barium palladium tin germanide (BaPdSnGe2) (space group I4mm, tetragonal), (1 1 0) surface plane / ML-r2SCAN meta-GGA / workfunction 3.53 eV